Values estimated by a neural network for real and hypothetical materials.

Na2Ni4Ge7Rh7Au3 (Im-3m, No. 229) by ML-r2SCAN meta-GGA => shear modulus 59 GPa
a-HfSiO4 with a crystalline ZrV overlayer by ML-r2SCAN meta-GGA (remark: a learned potential made the glass; this method failed a lab check) => effective work function of the metal on the dielectric 3.88 eV
melt-quenched amorphous Zr48Fe47Ni5 by ML-r2SCAN meta-GGA (remark: a learned potential made the glass) => per-atom formation energy 0.03 eV/atom
RuKFr2F6 (Fm-3m, No. 225) by ML-r2SCAN meta-GGA => conduction-band effective mass 18.6 m0